Approximate values from a learned model for materials that may not exist.

Task: estimate the ML-r2SCAN+rVV10 result for Zr0.5La0.43Ti0.07O1.785 glass (remark: a learned potential made the glass).
Answer: energy of formation -3.71 eV per atom

Q: What does ML-r2SCAN+rVV10 give for amorphous Te55Hf21Bi15Si9 oxide (remark: a learned potential made the glass)?
A: The energy of formation is -1.86 eV per atom.

Q: What does ML-DFT-r2SCAN give for amorphous Ta71Ni16La13 (remark: a learned potential made the glass)?
A: The energy of formation is 0.15 eV per atom.

Q: What does ML-r2SCAN+rVV10 give for W0.57Hf0.29Si0.14O2.57 glass (remark: a learned potential made the glass)?
A: The energy of formation is -2.68 eV per atom.

Task: estimate the ML-r2SCAN+rVV10 result for amorphous Si53Ba47 oxide (remark: a learned potential made the glass).
Answer: energy of formation -3.18 eV per atom

Q: What does ML-DFT-r2SCAN give for Mo0.19Ta0.07Ni0.04Si0.7 glass (remark: a learned potential made the glass)?
A: The energy of formation is 0.02 eV per atom.

Task: estimate the ML-DFT-r2SCAN result for W0.32Si0.5B0.18 glass (remark: a learned potential made the glass).
Answer: energy of formation 0.16 eV per atom

Q: What does ML-r2SCAN+rVV10 give for amorphous C69Nb24O7 at 2.831 g/cm³ (remark: a learned potential made the glass)?
A: The energy of formation is 0.11 eV per atom.